Estimates, from a fitted model

Tb3Zn22 shows an ML-estimated T_m of around 1195 K. iron triiodide shows an ML-estimated T_m of around 563 K. VGeTe shows an ML-estimated T_m of around 1406 K. MnInGaGeTe5 shows an ML-estimated T_m of around 908 K.